Surrogate-model predictions

Within ML-predicted HSE06, Al on Si's site next to K on Si's site in α-quartz SiO2 (P3221) is found to have a binding energy (positive if they attract) (Al_Si(-1) + K_Si(-2) → Al_Si–K_Si(-3)) of -0.78 eV. The (Zn_Ga + W_Ga) complex in alpha-gallium mononitride was studied in surrogate HSE06, where its binding energy (positive if they attract) (W_Ga(+1) + Zn_Ga(-1) → W_Ga–Zn_Ga(0)) equals 0.58 eV. N on P's site next to interstitial K in zinc-blende InP (F-43m) was studied in ML-HSE06, where its binding energy (positive if they attract) (N_P(0) + K_i(+1) → N_P–K_i(+1)) equals 0.05 eV. Within ML-HSE06, the (Ge_C + F_C) complex in 4H-carborundum (No. 186) (remark: shallow levels aren't counted) is found to have a transition level below conduction band (+1/0) of 0.37 eV. Within estimated HSE06, Ag on Si's site next to interstitial vanadium (V, which isn't a vacancy) in diamond cubic Si (Fd-3m) is found to have a binding energy (positive if they attract) (Ag_Si(0) + vanadium_i(+1) → Ag_Si–vanadium_i(+1)) of 1.37 eV. Within estimated HSE06, the (Cr_i + Ag_B) complex in h-boron nitride (No. 194) (remark: shallow levels aren't counted) is found to have a transition level above valence band (-1/-2) of 5.43 eV. Within ML-HSE06, vanadium migration by the interstitial mechanism in Ga2O3 (C2/m) (β-phase, charge +4) is found to have a migration barrier of 0.98 eV. The (Na_Hf + F_O) complex in monoclinic hafnium(IV) oxide (No. 14) was studied in estimated HSE06 (remark: shallow levels aren't counted), where its transition level above valence band (+2/+1) equals 0.29 eV. Within estimated HSE06, the (K_i + Sc_Al) complex in wurtzite aluminium nitride (No. 186) is found to have a binding energy (positive if they attract) (Sc_Al(0) + K_i(+1) → Sc_Al–K_i(+1)) of 0.18 eV. Within ML-HSE06, the (Ta_W + Sc_W) complex in tungstenite (tungsten(IV) sulfide) (No. 194) (remark: shallow levels aren't counted) is found to have a transition level above valence band (-1/-2) of 0.43 eV. The (Fe_i + N_O) complex in alpha-aluminum(III) oxide was studied in surrogate HSE06, where its binding energy (positive if they attract) (N_O(-1) + Fe_i(+1) → N_O–Fe_i(0)) equals 1.01 eV. The (Co_i + C_i) complex in ordered Hf0.5Zr0.5O2 (No. 7) (alloy with ordered site occupancy) was studied in ML-predicted HSE06, where its binding energy (positive if they attract) (C_i(-2) + Co_i(0) → C_i–Co_i(-2)) equals 0.75 eV.